Surrogate-model predictions

ML-predicted HSE06 predicts that strontium at a zinc site paired with a Zr_Zn substitution in zinc-blende ZnS [F-43m] has a neutral binding energy of 0.13 eV.

estimated HSE06 predicts that a Mn atom occupying an Al site next to an extra, interstitial H atom in wurtzite AlN has a binding energy (positive if they attract) (Fermi level at the valence band's top) of -1.01 eV.

ML-HSE06 gives Ba on the Zn sublattice in the first coordination shell of N substituting for O in crystalline InGaZnO4, with Ga and Zn ordered in rows a binding energy (positive if they attract) (Ba_Zn(0) + N_O(-1) → Ba_Zn–N_O(-1)) of -0.17 eV.

ML-estimated HSE06 gives substitutional F on the O site next to substitutional Si on the Zr site in HfZrO4 [Pc] (an ordered alloy) a charge-conserving binding energy for F_O(-1) + Si_Zr(-2) → F_O–Si_Zr(-3) of 0.8 eV.